Estimates, from a fitted model

For each compound: ML-estimated ionization energy [eV]; ML-estimated modulus of rigidity [gigapascals]; ML-estimated E_g [eV]; ML-estimated Debye temperature [K]; ML-estimated ε_∞
SnH6Br3NO: 6.28 7.0 3.1 180 3.5
Ag2CsSb: 3.04 9.0 1.0 120 9
K2CsP: 1.74 7.3 1.1 170 6.1
Si1.5Ti1.5H9N: 6.07 19.9 3.2 450 4.7
SnH5CCl3N2: 6.83 6.0 3.4 200 3.1